Approximate values: calculated results with some random noise added.

We consider migration of the tungsten interstitial in yttrium trifluoride (Pnma, no. 62, orthorhombic, q=+2, unpaired electrons: 2), for which the approximate r2SCAN migration barrier height along [0 1 0] is 1.4 eV.
Approximate HSE06 | the (V_O–H_i) defect complex in hafnium orthosilicate (I4_1/amd, no. 141) | metastable acceptor level (0/-) above Ev | 5.53 eV
Within approximate r2SCAN+rVV10 with HSE06 band edges, the VBO (Mg2NF relative to AlInAs2) for I41/amd Mg2NF(001) on P-4m2 AlInAs2(001) [zincblende (100)] comes to about -1.1 eV.
Turning to crystalline W3ScN4 on amorphous HfO2 with 2 O/nm² between them (remark: a learned potential made the glass), the approximate r2SCAN ideal work of separation with unrelaxed surfaces amounts to about 3.45 J/m2.
In this work, the lowest site segregation energy ΔE_seg for Rh with Tl in solid solution (500 K) at the approximate r2SCAN level is -0.7 eV.
The value we adopt for the approximate HSE06 + spin-orbit coupling CBO (AlAs relative to GaAs0.8125Sb0.1875) of the GaAs1−xSbx (x = 0.1875)/AlAs heterojunction, (001) orientation, at the in-plane lattice constant of Al0.875Ga0.125As is about 0.11 eV.
[approximate r2SCAN] The ΔE_seg (bulk Ge → interface) for interstitial chlorine at the interface of GaAs grown on (110)-oriented germanium (1.46×10¹⁴/cm²) is about -0.4 eV.
With exchange and correlation described by approximate HSE06, the E_bind (isolated defects minus complex) for Fermi level at the conduction band minimum for the (C_Si–Ga_Si) defect complex in zinc-blende Si0.5Ge0.5 (ordered alloy phase) (remark: C_Si–Ga_Si(-1) can rearrange into a lower defect; C_Si(0) can rearrange into a lower defect) is -0.31 eV.
The short answer is that the approximate HSE06 E_bind (isolated defects minus complex) for Fermi level in the middle of the gap for the (Al_Si–Mg_Si) defect complex in β-silicon nitride is about -1.39 eV.
Question: For Bi incorporated on the As sublattice at the AlAs-on-GaAs(001) interface (1.56×10¹⁴/cm²), what is the segregation energy from bulk AlAs in approximate HSE06? Answer: -0.32 eV.
